Estimates, from a fitted model

# ML-estimated E_g [eV]
CsNiPSe4, 1.31
CuInS0.1Se1.9, 0.99
Cu2Al1.97In0.03Se3S (C2), 2.79
TiIrSb0.2Bi0.8, 1.42
Cs2AgBi0.58Sb0.42Br6 (Fm-3m), 2.14
Au1.5Na0.5SrSnS4 (R3c), 2.20
YTlTe2, 1.03
La2.68Ho0.32NbO7, 3.79
Cs0.08Rb0.92Er2Cu3S5, 2.15
Tl0.95Rb0.05SbTe3, 0.43
Eu4Er3Co3O15, 2.25
LuP0.95As0.05O4, 8.17
AuTe8Tl5, 0.34
Ag0.1Mg0.9F2, 5.20
Zr2W4O11F2, 1.65
YMoN3, 1.75
Tl2Fe0.02Co0.98Se2, 0.83
ZrO0.5S1.5, 2.39
Y0.995Ba0.005AsO4, 5.88
Ba2MgAs2 (Ibam), 1.15
Sb0.97As0.03OBr, 2.87
BiBr0.9I2.1, 1.92
BaNd2Mn0.85Hg0.15Se5, 1.55
Ba3HfS7, 2.36
Zn(ScTe2)2, 0.59
Li2Ga2SiS6, 4.07
TlPb2F5, 4.65
LuCl0.95Br0.05O, 6.14
Sm0.97Gd0.03InO3, 4.19
NaTb(SeO3)2, 4.89
In2FeO0.08S3.92, 1.42
Cu3Sn0.9Sb0.1S4, 0.99